Machine-learning estimates, not calculations

When the orthorhombic YSi(010)/hexagonal Si3N4(10-10) interface is calculated with ML-r2SCAN+rVV10 (remark: this method failed a lab check: work of separation), the work of separation is 2.46 J/m². When Fm-3m LaP(100) on P4/nbm BaAl2Te4(100) is calculated with ML-r2SCAN+rVV10, the work of separation is 0.31 J/m². When Pnma HfSi(110) on Fd-3m SrPd2(100) is calculated with ML-r2SCAN+rVV10, the work of separation is 2.55 J/m². We ran ML-r2SCAN+rVV10 on the triclinic Bi4O7(010)/trigonal CaCd2As2(0001) interface and found that its work of separation is 0.66 J/m².